| formula | space group | theory | permittivity at 633 nm (ε1) |
|---|---|---|---|
| Al$_5$BaLa$_4$ | P4/mmm, no. 123 | ML-r²SCAN | -3.7 |
| ScMnZn4Rh4 | C2/m | ML-r²SCAN | 0.2 |
| PdRu$_3$Y$_4$ | P4/mmm, no. 123 | ML-r²SCAN | -3.3 |
| In$_5$Lu$_4$Sc | P4/mmm, no. 123 | ML-r²SCAN | -0.5 |